Machine-learning estimates, not calculations

Cmcm ZrGe2(010) on Cmc21 Cs2Se3(010) by ML-r²SCAN+rVV10 (remark: this method failed a lab check: work of separation) -> ideal work of separation 0.36 J/m2
tetragonal TaO2 (100) covered by cubic VN (100) by ML-r²SCAN+rVV10 -> ideal work of separation 1.8 J/m2
rhombohedral KLaO2 (0001) covered by tetragonal Hf3Te2 (001) by ML-r²SCAN+rVV10 (remark: this method failed a lab check: work of separation) -> ideal work of separation 0.22 J/m2
P63/mmc Ta3AlC2(0001) on Fm-3m NbN(100) by ML-r²SCAN+rVV10 -> ideal work of separation 3.2 J/m2
Pm-3m TiIr3(100) on Fm-3m Li2S(110) by ML-r²SCAN+rVV10 (remark: this method failed a lab check: work of separation) -> ideal work of separation 1.74 J/m2
hexagonal MoP (10-11) covered by orthorhombic Cu3Al (001) by ML-r²SCAN+rVV10 -> ideal work of separation 3.63 J/m2
P42/mnm MgSb2O6(100) on I4/mmm Ca4P2O(001) by ML-r²SCAN+rVV10 -> ideal work of separation 1.38 J/m2
rhombohedral AlF3 (10-11) covered by rhombohedral MgTiO3 (0001) by ML-r²SCAN+rVV10 -> ideal work of separation 0.74 J/m2
cubic AlP (100) covered by tetragonal Sr4As2O (001) by ML-r²SCAN+rVV10 -> ideal work of separation 1.44 J/m2
Fm-3m ScS(100) on R-3m Sr3V2O8(01-12) by ML-r²SCAN+rVV10 (remark: this method failed a lab check: work of separation) -> ideal work of separation 1.05 J/m2
W (110) coating on ZrO2 (−111) (baddeleyite structure) by ML-r²SCAN+rVV10 (remark: this method failed a lab check: a work of adhesion's change between two substrates) -> ideal work of separation 1.83 J/m2
I41/amd Mo2N(100) on R-3m CdCl2(0001) by ML-r²SCAN+rVV10 (remark: this method failed a lab check: work of separation) -> ideal work of separation 0.43 J/m2